Formula, Symmetry, Method, Surface formation energy [J/m²]
Cu₄PdEr(100) surface, "F-43m, #216", ML-PBEsol, 1.71